Crystal  Theory  Remark  Result
a-SiO$_{2}$/a-HfO$_{2}$ (oxide layer: 50% Mg + 50% Ti, 3.6×10¹⁴ cations/cm²)  ML-r2SCAN  a learned potential made the glass; this method failed a lab check; the HfO2 is largely crystalline  threshold shift -0.180 V
P63/mmc Ti3AlC2(0001) on Pnma YScO3(100)  ML-r2SCAN+rVV10  this method failed a lab check  work of separation 2.51 J/m²